Estimates, from a fitted model

For each compound: ML-estimated band gap E_g [eV]; ML-estimated bulk modulus [GPa]; ML-estimated enthalpy of formation ΔH_f [eV atom⁻¹]; ML-estimated average volume per atom [Å³]
Br1 Cl2 Cs1 3.0 9.0 -1.27 34.7
Cs3 Fe1 N2 1.0 20.9 -0.28 28.8
Zn1.57Ba0.43O 1.6 71 -1.42 15.81
K2Ti2S2O11 3.2 56 -2.35 13.88
Sr2V4Te2.97Se0.03O18 2.5 56 -2.18 14.30
Nb2Tl4O11 2.4 145 -1.65 12.96
Lu0.21Tm0.79VO4 (I4_1/amd) 3.7 139 -3.17 12.96
Cl2 Os1 S1 1.2 28.4 -0.53 21.3
B3 K1 P2 Se10 (I4_1/a) 2.5 17.0 -0.35 24.9
Na1.94H0.06SnO3 4.0 84 -1.96 12.08
F1 O1 Zn1 4.8 117 -1.80 10.96
NaPrS3 2.3 39.5 -1.64 23.7
Cd0.2Sr0.8O 3.8 100 -2.71 16.05
Sb1.9Pt0.1O3 2.3 36.2 -1.42 16.41
Ag1 O4 Pb1 V1 2.6 46.6 -1.64 15.15
V1.6ZnP0.4O6 2.5 78 -2.29 12.36
Ag3 As2 Ga1 Se6 1.2 42.1 -0.26 23.4
SrTePtO6 2.5 101 -1.63 14.00
Cu1.9Rb0.1WSe4 1.7 23.6 -0.39 24.2
La1.25Nd0.75BiCuS5 1.3 64 -1.49 22.5
As1 K3 Pt1 S2 Se2 1.7 22.1 -0.92 27.7
ZnCu1.88Ag0.12SnS4 1.5 70 -0.59 20.2
Bi13 K9 Se24 0.8 33.9 -0.68 30.5
Cs3 Ga1 Te3 2.4 12.5 -1.08 45.3